Properties predicted by machine learning for real and hypothetical materials

[ML-DFT-r2SCAN] NiPdS₆ (P1̄, triclinic): estimated energy gap = 0.20 eV
[ML-r2SCAN+rVV10] C3HAg2N3O3 (C2/c): K_0 = 50.5 GPa
[ML-DFT-r2SCAN] ZnW6S8 (P1): estimated energy gap = 0.29 eV
[ML-DFT-HSE06] BaCuHo₂O₅ (Pnma, orthorhombic) (remark: 4f levels left out): estimated energy gap = 3.76 eV
[ML-DFT-r2SCAN] Hf2ZrMn2NbCu2 (P21/m): room-temperature resistivity = 80 μΩ cm
[ML-r2SCAN+rVV10] amorphous Ti84Co11Nb5 oxide (remark: a learned potential made the glass): elastic modulus = 119 GPa
[ML-DFT-r2SCAN] PdSi3P4 (Pmn21), at 300 K: lattice thermal conductivity without isotope scattering = 16.2 W/m-K
[ML-r2SCAN+rVV10] germanium disulfide (GeS₂) (Imma, orthorhombic), (2 1 1) slab: surface formation energy = 0.15 J m-2
[ML-DFT-r2SCAN] diiron nitride (Fe₂N) (P4/mmm, tetragonal), (1 0 1) slab: WF = 4.22 eV
[ML-DFT-r2SCAN] Cs₂Mo₃O₁₂Te (R3, rhombohedral): formation enthalpy = -2.01 eV atom⁻¹
[ML-DFT-HSE06] Ca2Co3Ni4Ge3Te3O26 (Cmc21): ion-clamped dielectric constant = 4.09
[ML-r2SCAN with HSE06 band edges] Li₄MgN₆Si₂Sr₂ (C2/m, monoclinic), Co_Mg center (remark: further charges may be stable): E(+1/0) - E_VBM = 0.94 eV
[ML-HSEsol] InMg₂NaTe₄ (I4̄2m, tetragonal) (remark: without LO-TO splitting): maximum zone-center phonon frequency (no LO-TO splitting) = 257 cm^-1
[ML-DFT-r2SCAN] Co₂InLa₈ (C2/m, monoclinic): Drude plasma energy ħΩ_p = 2.13 eV
[ML-r2SCAN+rVV10] amorphous Co47Ga30Si23 oxide (remark: a learned potential made the glass): mass density = 4.36 g/cm3
[ML-DFT-r2SCAN] ScNi on Al₂O₃ (remark: a learned potential made the glass; this method failed a lab check): eWF = 3.50 eV
[ML-DFT-r2SCAN] crystalline Ta₃TiN₄ on Al₂O₃, with 4.5 O/nm² at the interface (remark: a learned potential made the glass): work of adhesion W_ad for rigid separation = 3.98 J m-2
[ML-HSE06 with spin–orbit coupling] junction between GaAs₁₋ₓSbₓ (x = 0.1875) and AlAs₁₋ₓSbₓ (x = 0.3125) on a (001) InP substrate (remark: this method failed a lab check): CBM of AlAs₀.₆₈₇₅Sb₀.₃₁₂₅ relative to GaAs₀.₈₁₂₅Sb₀.₁₈₇₅ = 0.50 eV
[ML-DFT-r2SCAN] NdOPZn (P4/nmm, tetragonal), (1 0 2) slab (remark: 4f levels left out): E_vac − E_VBM = 3.89 eV
[ML-DFT-r2SCAN] Sr2ZrRuO6 (Fm-3m): estimated energy gap = 0.00 eV
[ML-r2SCAN+rVV10] non-crystalline silicon-antimony-selenium (38 at.% Si, 27 at.% Sb and 35 at.% Se) (remark: a learned potential made the glass): formation energy = -0.08 eV atom⁻¹
[ML-DFT-HSE06] As₄Fe (C2/c, monoclinic), V_As center (remark: further charges may be stable): E(0/-1) - E_VBM = 0.64 eV
[ML-r2SCAN+rVV10 with HSE06 band edges] rhombohedral RbYS₂(101̄4) covered by trigonal SrMg₂Sb₂(0001), lattice match 2: VBM of SrMg₂Sb₂ relative to RbYS₂ = 2.05 eV
[ML-r2SCAN+U+rVV10] O3-cobalt dioxide: estimated energy gap = 1.44 eV